Estimates, from a fitted model

Nominal ML-estimated direct gap of Pb₂Ga₈GdNaS₁₆: 4.73 eV